## Ca3Al2O6 (C2/m)
ML-DD-RSH-CAM results
estimated bandgap: 7.02 eV

## TiH₉I₁₄ (011) surface (#5)
ML-PBEsol results
surface energy γ: 0.06 J m-2

## glassy Si₃₃.₆La₄.₆O₃₇.₁N₂₄.₇
ML-r²SCAN results
remark: a learned potential made the glass
estimated electronic band gap taking tail states into account: 3.28 eV

## interface of β-AlGaO₃ with β-AlGa₀.₇₅In₀.₂₅O₃, strained to β-Al₀.₂₅In₀.₂₅Ga₁.₅O₃ (2̄01)
an ML model of a dielectric-dependent hybrid with spin–orbit coupling results
remark: this method failed a lab check
conduction-band offset (β-AlIn₀.₂₅Ga₀.₇₅O₃ minus β-AlGaO₃): -0.15 eV

## MnNb₃P₆O₂₄ (1̄11) surface (#1), from the bulk band edges
ML-HSE06 results
E_vac − E_VBM: 9.46 eV

## uranium niobium carbide U₃NbC₄ (#221), (111) face
ML-r²SCAN+rVV10 results
work function φ: 3.00 eV

## C₁₅H₈FNO₂ (#2)
ML-r²SCAN+rVV10 results
estimated bandgap: 2.28 eV

## sodium gadolinium telluride NaGdTe₂ (#166)
ML-r²SCAN results
r2SCAN-BTE orientationally averaged lattice thermal conductivity at 300 K in the isotopically pure limit: 2.38 W/(m·K)